Q: What does ML-r²SCAN+U+rVV10 give for VTl2RbCl5 in Immm (remark: without LO-TO splitting)?
A: The highest zone-center phonon frequency is 293 cm⁻¹.

Task: estimate the ML-DFT (r2SCAN) result for Li3AlMo2O14P2 in P-1 (remark: without LO-TO splitting).
Answer: highest zone-center phonon frequency 1127 cm⁻¹

Q: What does ML-r²SCAN+rVV10 give for HgSn2Na2Se4 in P3221 (remark: without LO-TO splitting)?
A: The highest zone-center phonon frequency is 217 cm⁻¹.

Q: What does ML-r²SCANh give for GaBi3O6 in Cmc21 (remark: without LO-TO splitting)?
A: The highest zone-center phonon frequency is 669 cm⁻¹.

Task: estimate the ML-DFT (r2SCAN) result for Ti2GdTlO6 in Pmn21 (remark: without LO-TO splitting).
Answer: highest zone-center phonon frequency 792 cm⁻¹

Q: What does ML-DFT (r2SCAN) give for Li2NiC2O6 in P21/c (remark: without LO-TO splitting)?
A: The highest zone-center phonon frequency is 1516 cm⁻¹.

Q: What does ML-DFT (r2SCAN) give for Sr5Sb2OS in P63mc (remark: without LO-TO splitting)?
A: The highest zone-center phonon frequency is 389 cm⁻¹.

Q: What does ML-r²SCAN+U give for MgMn3CrO8 in C2/m (remark: without LO-TO splitting)?
A: The highest zone-center phonon frequency is 677 cm⁻¹.

Task: estimate the ML-DFT (r2SCAN) result for AgTmSe2 in P-3m1 (remark: without LO-TO splitting).
Answer: highest zone-center phonon frequency 185 cm⁻¹

Q: What does ML-DFT (r2SCAN) give for Re2Nb3C in P4132 (remark: without LO-TO splitting)?
A: The highest zone-center phonon frequency is 610 cm⁻¹.

Task: estimate the ML-r²SCAN+rVV10 result for LiCN in Pnma (remark: without LO-TO splitting).
Answer: highest zone-center phonon frequency 2357 cm⁻¹

Q: What does ML-DFT (r2SCAN) give for BeB2C2 in I-42d (remark: without LO-TO splitting)?
A: The highest zone-center phonon frequency is 1220 cm⁻¹.

Task: estimate the ML-r²SCAN+U result for ScCs2Cl4 in Pbam (remark: without LO-TO splitting).
Answer: highest zone-center phonon frequency 288 cm⁻¹

Q: What does ML-DFT (r2SCAN) give for CuB4Pd6Rh in Cmm2 (remark: without LO-TO splitting)?
A: The highest zone-center phonon frequency is 626 cm⁻¹.

Q: What does ML-r²SCANh give for TaBeLaO5 in C2/c (remark: without LO-TO splitting)?
A: The highest zone-center phonon frequency is 921 cm⁻¹.

Task: estimate the ML-DFT (r2SCAN) result for CsHgN3O6 in R3 (remark: without LO-TO splitting).
Answer: highest zone-center phonon frequency 1381 cm⁻¹

Task: estimate the ML-DFT (r2SCAN) result for FeS in Fd-3m (remark: without LO-TO splitting).
Answer: highest zone-center phonon frequency 318 cm⁻¹

Q: What does ML-r²SCAN+U give for IrMnLi2O6 in C2 (remark: without LO-TO splitting)?
A: The highest zone-center phonon frequency is 715 cm⁻¹.

Task: estimate the ML-DFT (r2SCAN) result for Bi2Ta in I4/mcm (remark: without LO-TO splitting).
Answer: highest zone-center phonon frequency 183 cm⁻¹

Task: estimate the ML-DFT (r2SCAN) result for CaCu2SnGe2 in C2/c (remark: without LO-TO splitting).
Answer: highest zone-center phonon frequency 244 cm⁻¹

Q: What does ML-r²SCAN+U give for Mn4Ge3B3TeO12 in I-43m (remark: without LO-TO splitting)?
A: The highest zone-center phonon frequency is 1092 cm⁻¹.

Task: estimate the ML-DFT (r2SCAN) result for Bi24As2O41 in Pm (remark: without LO-TO splitting).
Answer: highest zone-center phonon frequency 754 cm⁻¹

Task: estimate the ML-DFT (r2SCAN) result for PbAgCs2F6 in Fm-3m (remark: without LO-TO splitting).
Answer: highest zone-center phonon frequency 373 cm⁻¹

Task: estimate the ML-hybrid DFT (HSE06) result for Na6Sb2Ir3Pt6O20 in P63mc (remark: without LO-TO splitting).
Answer: highest zone-center phonon frequency 741 cm⁻¹

Q: What does ML-r²SCAN+U give for Ni3Ti4CaTe4O24 in P-31c (remark: without LO-TO splitting)?
A: The highest zone-center phonon frequency is 791 cm⁻¹.

Task: estimate the ML-DFT (r2SCAN) result for Th3Si2P4 in C2/m (remark: without LO-TO splitting).
Answer: highest zone-center phonon frequency 432 cm⁻¹

Task: estimate the ML-DFT (r2SCAN) result for MoRhYO6 in Pna21 (remark: without LO-TO splitting).
Answer: highest zone-center phonon frequency 812 cm⁻¹

Q: What does ML-r²SCAN+U give for VCaO3 in C2/c (remark: without LO-TO splitting)?
A: The highest zone-center phonon frequency is 797 cm⁻¹.

Q: What does ML-r²SCAN+U give for Sr2Mn(BO3)2 in C2/m (remark: without LO-TO splitting)?
A: The highest zone-center phonon frequency is 1266 cm⁻¹.

Q: What does ML-DFT (r2SCAN) give for B6P in Cmce (remark: without LO-TO splitting)?
A: The highest zone-center phonon frequency is 1073 cm⁻¹.

Task: estimate the ML-DFT (r2SCAN) result for Au7Cs3 in Cmmm (remark: without LO-TO splitting).
Answer: highest zone-center phonon frequency 180 cm⁻¹

Q: What does ML-DFT (r2SCAN) give for La6SeO12 in R-3 (remark: without LO-TO splitting)?
A: The highest zone-center phonon frequency is 642 cm⁻¹.